Approximate values: calculated results with some random noise added.

The approximate HSE06 with spin–orbit coupling value of the conduction band lineup (second layer measured from the first layer) for Ge/AlGaAs (Al content 75%) grown on GaAs0.5P0.5(110) (remark: this method failed a lab check: barrier for electrons) is about -0.2 eV.
This section concerns the In0.25Ga0.75N/GaN(0001) heterojunction with an interfacial Cl interstitial (at a coverage of 2.85 × 10¹⁴ atoms cm⁻²), whose segregation energy from bulk In0.25Ga0.75N in approximate HSE06 hybrid DFT is about -0.29 eV.
If approximate HSE06 hybrid DFT is used for the vacancy–Al complex (VB–AlB) in h-boron nitride (P63/mmc, #194) (remark: Al_B–v_B(-2) has rearranged away from the named sites; v_B can rearrange into a lower defect), the resulting E_bind (positive means attraction) for (Al_B-V_B) (q = -2) formed from Al_B (q = 0) + V_B (q = -2) is about 2.17 eV.
Applied to the O-on-N substitutional defect at the interface of AlN on (0001)-oriented GaN (at a coverage of 2.85 × 10¹⁴ atoms cm⁻²), approximate r2SCAN meta-GGA gives the segregation energy from bulk AlN as about -0.50 eV.
At the approximate HSE06 hybrid DFT level, the 3D migration barrier for P migration by the interstitial mechanism in AlAs (F-43m, zinc-blende, charge -1) is about 1.0 eV.
With the approximate HSE06 hybrid DFT functional, the E(impurity at interface) − E(impurity in bulk Si) for As substituting for Ge or Si at the Si/Si0.75Ge0.25(001) interface (at a coverage of 1.66 × 10¹⁴ atoms cm⁻²) (remark: the alloy is an ordered stand-in) works out to about 0.0 eV.
Within the approximate HSE06 hybrid DFT approximation, the (-4/-2) charge transition level above the VBM for the vacancy–Mg complex (VO–MgHf) in o-hafnium dioxide (Pca21, #29) takes the value about 5.71 eV.
Result for the boron dopant replacing silicon at site 1 of atomic plane 3 (coordinated by 4 Si) at the interface between silicon and amorphous Ti0.50Si0.50, wide sample 1, approximate HSE06 (Ansatz, unrelaxed) level, impurity segregation energy from the bulk: -0.97 eV.
The approximate HSE06 hybrid DFT number for the max. E_TS over solute jumps of vacancy-assisted diffusion of substitutional S on Se sites in bulk 2H-tungsten(IV) selenide (charge state 0) is about 3.16 eV.
